Neural-network predictions for known or invented materials:

ML-r2SCAN meta-GGA gives Cd₃MnO₈ in R3, no. 146 an estimated band gap of 1.4 eV.
ML-r2SCAN+rVV10 gives Ta3MoPd2S9 in F-43m an estimated band gap of 0.0 eV.